Values estimated by a neural network (not calculations)

ML-r²SCAN+rVV10 shifted to the HSE06 gap predicts that La₆WI₁₀ (P1) has a long-wavelength refractive index of 2.95.

ML-r²SCAN shifted to the HSE06 gap predicts that Li₂Ca₂CuB₄O₁₀ (C2/c) has a long-wavelength refractive index of 1.63.

ML-r²SCAN shifted to the HSE06 gap gives K₂SiH₅F (I4mm) a long-wavelength refractive index of 1.63.

ML-r²SCAN+rVV10 shifted to the HSE06 gap gives zirconium oxide sulfide (ZrOS) (Pmn2₁) a long-wavelength refractive index of 2.56.